Estimates for ideal, clean interfaces

[surrogate r²SCAN+rVV10] P63/mcm Zr5Ge3(0001) on Pnma ZrGe(001): work of separation = 2.9 J/m²
[surrogate r²SCAN+rVV10] Ni2B(110) grown on Li2PdO2(001) (remark: this method failed a lab check: work of separation): work of separation = 1.7 J/m²
[surrogate r²SCAN+rVV10] Ba3SnO(100) grown on CuAl(10-1): work of separation = 1.7 J/m²
[surrogate r²SCAN+rVV10] Pt2Ge3(201) grown on Sr4As2O(001) (remark: this method failed a lab check: work of separation): work of separation = 1.3 J/m²
[surrogate r²SCAN+rVV10] Pm-3m Sr3SnO(110) on P4/nmm SnO(001) (remark: this method failed a lab check: work of separation): work of separation = 0.5 J/m²
[surrogate r²SCAN+rVV10] I41md TaP(001) on P213 RhSi(111): work of separation = 4.8 J/m²
[surrogate r²SCAN+rVV10] As(0001) grown on BaCu2O2(100) (remark: this method failed a lab check: work of separation): work of separation = 0.6 J/m²
[surrogate r²SCAN+rVV10] AlB2(10-11) grown on hexagonal BN(0001) (remark: this method failed a lab check: work of separation): work of separation = 0.3 J/m²
[surrogate r²SCAN+rVV10] Zn(10-10) grown on Al(100): work of separation = 1.6 J/m²
[surrogate r²SCAN+rVV10] Ta2AlC(0001) grown on ErMg(100): work of separation = 3.3 J/m²
[surrogate r²SCAN+rVV10] Cu15Si4(110) grown on Nb(110): work of separation = 3.7 J/m²
[surrogate r²SCAN+rVV10] PtTe2(0001) grown on KAgO(110) (remark: this method failed a lab check: work of separation): work of separation = 0.4 J/m²